Surrogate-model predictions

A pair made of a Fe substitutional on Hf and a Nb substitutional on Hf (FeHf–NbHf) in monoclinic HfO2 was studied in surrogate HSE (remark: shallow levels aren't counted), where its charge-state transition level (2+/+) referenced to the VBM equals 0.5 eV.